Machine-learning estimates (not first-principles results).

Task: estimate the ML-r2SCAN+rVV10 with HSE06 band edges result for F on O's site in C16H12K2O6 [P21/c] (remark: further charges may be stable).
Answer: Ec − ε(+/0) 2.01 eV

Q: What does ML-HSE06 give for the point defect Va_Br in RbZn2(BO3)Br2 [#155] (remark: further charges may be stable)?
A: The Ec − ε(+/0) is 1.30 eV.